Formula & Functional & Remark & n-type barrier height [eV] \\
\hline
P63/mmc AuSn(10-10) on P4/nmm PdS(001) & ML-r2SCAN+rVV10 with HSE06 band edges & this method failed a lab check & 0.2 \\
TiH2 (112) contact on MgB9N (0001) & ML-r2SCAN+rVV10 with HSE06 band edges & this method failed a lab check & 0.9 \\
TbAs (100) contact on Sc2O2S (0001) & ML-r2SCAN+rVV10 with HSE06 band edges & this method failed a lab check; 4f levels left out & 1.0 \\
Pbcn W2C(010) on Fm-3m KCl(100) & ML-r2SCAN+rVV10 with HSE06 band edges & this method failed a lab check & 1.6 \\
Im-3m W(110) on P63mc AlN(10-10), fit 3 & ML-r2SCAN+rVV10 with HSE06 band edges & this method failed a lab check & 2.7 \\
hexagonal NbN (10-10) contact on KPrS2 (10-14) & ML-r2SCAN+rVV10 with HSE06 band edges & this method failed a lab check; 4f levels left out & 1.8 \\
P63/mmc AuSn(10-10) on Cmce Bi2TeO6(110) & ML-r2SCAN+rVV10 with HSE06 band edges & this method failed a lab check & 0.1 \\
P-6m2 NbN(10-11) on P63mc GaN(10-10) & ML-r2SCAN+rVV10 with HSE06 band edges & this method failed a lab check & 0.8 \\
Mn2Au (001) contact on Sr3GeO (010) & ML-r2SCAN+rVV10 with HSE06 band edges & this method failed a lab check & 0.9 \\
I4/mcm Pt3Ge(211) on F-43m BAs(110) & ML-r2SCAN+rVV10 with HSE06 band edges & this method failed a lab check & 1.4 \\
Pnma TiSi(001) on Immm K2PtS2(011) & ML-r2SCAN+rVV10 with HSE06 band edges & this method failed a lab check & 0.6 \\
NbSb2 (001) contact on BaSb2O6 (10-12) & ML-r2SCAN+rVV10 with HSE06 band edges & this method failed a lab check & 0.5 \\
MnPd (001) contact on rhombohedral BaTiO3 (11-20) & ML-r2SCAN+rVV10 with HSE06 band edges & this method failed a lab check & 0.2 \\
α-W (110) contact on CdO (100) & ML-r2SCAN+rVV10 with HSE06 band edges & this method failed a lab check & -1.1 \\
CuAu (101) contact on AlF3 (0001) & ML-r2SCAN+rVV10 with HSE06 band edges & this method failed a lab check & 3.4 \\
Tl (0001) contact on Mg2GeO4 (110) & ML-r2SCAN+rVV10 with HSE06 band edges & this method failed a lab check & 1.8 \\